Estimates for ideal, clean interfaces

Fm-3m K₂PtCl₆(100) on top of P4₂/mmc PtS(101) was studied in surrogate r²SCAN+rVV10, where its work of separation equals 0.48 J/m².
Within surrogate r²SCAN+rVV10, Fm-3m Na₂S(110) on top of I-42d AgGaSe₂(101) is found to have a work of separation of 0.78 J/m².
Within surrogate r²SCAN+rVV10, Imm2 Cu₂SnTe₃(010) on top of Pnma PdGe(011) is found to have a work of separation of 1.08 J/m².
Within surrogate r²SCAN+rVV10, Im-3m Ta(110) on Fm-3m CsH(100) (remark: this method failed a lab check: work of separation) is found to have a work of separation of 0.84 J/m².
Within surrogate r²SCAN+rVV10, Pm-3n Mo₃Ge(100) on top of P6₃/mcm Ti₅Si₃(10-10) is found to have a work of separation of 4.33 J/m².
Within surrogate r²SCAN+rVV10, Fe(110) on BaSO4(100) (baryte structure) (remark: this method failed a lab check: a work of adhesion's change between two substrates) is found to have a work of separation of 0.71 J/m².
C2/m NbAs₂(001) on top of Cmcm CrB(111) was studied in surrogate r²SCAN+rVV10, where its work of separation equals 3.41 J/m².
Within surrogate r²SCAN+rVV10, Fm-3m LaSe(100) on top of P4/nmm TaMoN(001) is found to have a work of separation of 1.2 J/m².